A fitted model's guesses for materials that may not exist (not simulated directly).

formula & space group & case & theory & result \\
\hline
SrSi₂As₄Pt₂N & I4mm & - & ML-r2SCAN meta-GGA & stiffness coefficient c13 72 GPa \\
MnIn₂F₈ & C2/m & - & ML-r²SCAN+U & max. phononic bandgap width 13 cm-1 \\
Pr2MgSb4 & P-4m2 & - & ML-r2SCAN meta-GGA & interconnect figure of merit ρλ 28.2 ×10⁻¹⁶ Ω m² \\
SrLaMnNO₆ & Pc & - & ML-r²SCAN+U & E(VB) − E(VB−1) in the spin channel of the valence-band maximum 0.008 eV \\
Li₃IBr₂ & P-31m & - & ML-r²SCAN+rVV10 & predicted minimum vertical band gap in the presence of SOC 4.74 eV \\
AgCrZrSe₄ & Imma & at 300 K & ML-r2SCAN meta-GGA & percentage of κ_lat carried by phonon coherences 11.1 \\
Cu2NiInS4 & Fmm2 & - & ML-r2SCAN meta-GGA & largest spin magnetic moment in an atom-centered sphere 1.14 Bohr magnetons \\
Cs2HgTiS4 & Fddd & - & ML-r²SCAN+rVV10 shifted to the HSE06 gap & birefringence (λ = 589 nm) 0.194 \\
CaTiOF₄ & Pbcm & - & ML-HSE06, of the electrons alone, at long wavelengths & real part of the refractive index 1.616 \\
Ge₂GdCu₂GaO₇ & Ima2 & - & ML-r2SCAN meta-GGA & volumetric mass density 5.99 g/cm3 \\
InPtGaAl & Pmmm & - & ML-r2SCAN meta-GGA & cohesive energy per atom with spin-orbit coupling (SOC) 3.86 eV/atom \\
Mn₃Nb₃Ni₆Mo₂Ru & P3 & - & ML-r2SCAN meta-GGA & interband ε2 at 0.75 eV 66 \\
Cd₂Cu₄SnPtSe₈ & Cm & at 300 K & ML-r2SCAN meta-GGA & median phonon MFP for thermal transport 76 nm \\
ZnCd7P16 & P21/c & - & ML-r2SCAN meta-GGA & highest infrared-active longitudinal optical mode frequency 463 cm-1 \\
Ag₆NbVS₈ & P-4m2 & - & ML-r²SCAN+rVV10 and r²SCAN & αh 0.264 \\
Sr₂EuSbO₆ & Fm-3m & - & ML-r2SCAN meta-GGA & E(VB) − E(VB−1) in the spin channel of the valence-band maximum 0.007 eV \\